Neural-network predictions for materials that may not exist (not calculations).

## UMn₂TlWO₁₀ [No. 111]
ML-r2SCAN+U and HSE06 results
static ε_r: 28

## AlSeBaP [Cc], Se on Ba's site
an ML model of the study of a defect (r2SCAN, against HSE06's band edges) results
remark: further charges may be stable
defect formation energy at mid-gap under the most favorable growth conditions: 1.8 eV

## (1 1 0)-oriented FeIn₂ surface [No. 64]
ML-r²SCAN results
surface formation energy: 0.8 J/m2

## Ba3As6O6N8 [P-3], Mn on Ba's site
ML-HSE06 results
remark: further charges may be stable
(-1/0) charge transition level above the VBM: 3.7 eV

## Ge₂As₂Se₅ [No. 164], copper interstitial
an ML model of the study of a defect (r2SCAN+rVV10, against HSE06's band edges) results
remark: further charges may be stable
defect formation energy at mid-gap under the most favorable growth conditions: 0.6 eV

## CaGa2Al [I-4m2], (213) surface
ML-r²SCAN results
surface formation energy: 0.9 J/m2

## Zr₃GaSb [No. 53]
ML-r²SCAN results
intraband plasma frequency: 2.6 eV

## Sn(100)/monolayer PdSe₂
ML-r2SCAN+rVV10 results
W_ad (unrelaxed): 0.5 J/m2

## Hf₃Te₂(001) [I4/mmm] on a HfZrO₄(102̄) [P2₁] [ferroelectric hafnia (210)] substrate
ML-r2SCAN+rVV10 results
remark: this method failed a lab check
work of separation W_sep: 0.5 J/m2

## PtCoO₂(0001) [R3̄m]/BaTe₃(100) [P4̄2₁m]
ML-r2SCAN+rVV10 with HSE06 band edges results
remark: this method failed a lab check
Φ_Bn: 1.1 eV

## fcc platinum, dilute-limit In incorporation
ML-r²SCAN results
enthalpy of solution from the pure element: -1.7 eV

## BaSrGa4O8 [Imm2]
ML-r²SCAN results
static ε_r: 11